Surrogate-model predictions

| crystal | theory | remark | work of separation W<sub>sep</sub> [J/m2] |
|---|---|---|---|
| I4/mmm VNi3(001) on F-43m BP(110) | ML-predicted r²SCAN+rVV10 | this method failed a lab check: work of separation | 3.61 |
| cuprite Cu<sub>2</sub>O(110)/rhombohedral B<sub>6</sub>As(10-11) junction | ML-predicted r²SCAN+rVV10 | - | 1.8 |